Estimated by a model fitted to DFT

Task: estimate the ML-estimated r2SCAN+rVV10 result for a Ti2O(0001)/Hf3AlN(001) stack.
Answer: work of separation 3.76 J/m²

Q: What does ML-estimated r2SCAN+rVV10 give for a TaRu(110)/ScS(100) stack?
A: The work of separation is 2.15 J/m².

Task: estimate the ML-estimated r2SCAN+rVV10 result for a Cr(100)/Na(111) stack.
Answer: work of separation 1.01 J/m²

Task: estimate the ML-estimated r2SCAN+rVV10 result for a BaF2(110)/Na2PtO2(001) stack.
Answer: work of separation 1.18 J/m²

Task: estimate the ML-estimated r2SCAN+rVV10 result for a ScNi2(100)/TaSi2(10-10) stack.
Answer: work of separation 4.73 J/m²

Task: estimate the ML-estimated r2SCAN+rVV10 result for a Nb5Si3(110)/cubic HfO2(110) stack (remark: this method failed a lab check: work of separation).
Answer: work of separation 2.13 J/m²

Task: estimate the ML-estimated r2SCAN+rVV10 result for Ag(001) on Ta2C(01−12) (anti-CdI2 type) (remark: this method has passed no lab check, and failed one on pairs that react).
Answer: work of separation 2.61 J/m²

Task: estimate the ML-estimated r2SCAN+rVV10 result for a Sn(101)/NbRh3(100) stack.
Answer: work of separation 3.65 J/m²